compound	space group	functional	average electron effective mass [m_e]
C10H10N2O	P-1	ML-r2SCAN+rVV10	5.2
CrGaTeO6	P-31c	ML-r2SCAN+U	0.52
C5H12GaN	P2_1/c	ML-r2SCAN+rVV10	1.61
In2Li2USe4 (indium lithium uranium selenide)	C2/m	ML-r2SCAN+rVV10	4.5